ML-r2SCAN+rVV10 gives a Re(0001) contact to PtSe<sub>2</sub> monolayer a unrelaxed work of separation of 1.74 J/m².
ML-r2SCAN+rVV10 gives a Pt(100) contact to MoS<sub>2</sub> monolayer a unrelaxed work of separation of 1.68 J/m².
ML-r2SCAN+rVV10 gives a NbN(100) contact to antimonene monolayer a unrelaxed work of separation of 1.39 J/m².
ML-r2SCAN+rVV10 predicts that a TiN(110) contact to InSe monolayer has a unrelaxed work of separation of 2.42 J/m².
ML-r2SCAN+rVV10 gives monolayer arsenene on Ca2N a unrelaxed work of separation of 1.72 J/m².
ML-r2SCAN+rVV10 predicts that an Au(100) contact to BiOBr monolayer has a unrelaxed work of separation of 0.41 J/m².
ML-r2SCAN+rVV10 predicts that monolayer GaSe on TiS2 has a unrelaxed work of separation of 0.25 J/m².
ML-r2SCAN+rVV10 predicts that a Mo(111) contact to WSi<sub>2</sub>N<sub>4</sub> monolayer has a unrelaxed work of separation of 0.47 J/m².